Surrogate-model predictions

[ML-HSE06] rutile SnO2 (space group P42/mnm), nearest-neighbor pair of Ca substituting for Sn and Be substituting for Sn: binding energy of the 0 complex = 1.95 eV
[ML-predicted HSE06] c-In2O3, nearest-neighbor pair of interstitial Cl and an In vacancy: binding energy (positive if they attract) (v_In(0) + Cl_i(+1) → v_In–Cl_i(+1)) = 1.56 eV
[estimated HSE06] ferroelectric orthorhombic HfO2, S on O's site next to W on Hf's site: reaction energy gain for S_O(0) + W_Hf(-1) → S_O–W_Hf(-1) = 0.94 eV
[estimated HSE06] 4H-SiC, As in place of one Si atom next to an extra, interstitial Cr atom: neutral complex dissociation energy = 0.9 eV
[ML-HSE06] wurtzite AlN, vacancy on the N sublattice directly beside a single C interstitial: binding energy (positive if they attract) (v_N(+1) + C_i(+1) → v_N–C_i(+2)) = 1.69 eV
[ML-predicted HSE06] wurtzite GaN, one O atom in an interstitial position next to the O interstitial: neutral binding energy = 0.85 eV
[estimated HSE06] wurtzite ZnO, Ga_Zn-Mg_Zn complex: binding energy for all-neutral constituents = -0.02 eV
[ML-estimated HSE06] rutile GeO2, Sc substituting for Ge beside substitutional Nb on the Ge sublattice: binding energy evaluated at the valence band's top = 0.29 eV
[ML-predicted HSE06] zinc-blende CdTe (space group F-43m), Re_Cd-H_i complex: binding energy evaluated at the conduction band's bottom = 0.59 eV
[ML-predicted HSE06] diamond cubic Si (space group Fd-3m), Zn on the Si sublattice as a nearest neighbour of Au substituting for Si: fixed-charge binding energy for Au_Si(0) + Zn_Si(-1) → Au_Si–Zn_Si(-1) = 1.61 eV
[ML-estimated HSE06] β-Si3N4 (space group P63/m), 1NN complex of a single Na atom replacing Si with Se on the N sublattice: binding energy (attraction positive) for Na_Si(-3) + Se_N(+1) → Na_Si–Se_N(-2) = 2.54 eV
[ML-HSE06] corundum (Al2O3), complex of La in place of one Al atom and a Cu_i interstitial: pair binding energy (La_Al(0) + Cu_i(+3) → La_Al–Cu_i(+3)) = 0.5 eV
[ML-estimated HSE06] ZB InP, Na_In-H_i complex: pair binding energy for a Fermi level at the conduction band's bottom = 1.26 eV
[estimated HSE06] zinc-blende SiGe, nearest-neighbour pair of an extra H atom between lattice sites and Si at an interstitial site, an ordered alloy: neutral complex dissociation energy = 2 eV
[ML-predicted HSE06] Hf0.5Zr0.5O2 in hafnia's polar orthorhombic form, with Hf and Zr in alternate (001) planes, Be_Hf-V_Zr complex: defect-pair binding energy for Be_Hf(-2) + v_Zr(-2) → Be_Hf–v_Zr(-4) = 0.41 eV
[surrogate HSE06] monoclinic ZrO2, complex of aluminum in place of one zirconium atom and iodine in place of one oxygen atom: energy released by the reaction Al_Zr(+1) + I_O(+3) → Al_Zr–I_O(+4) = 2.28 eV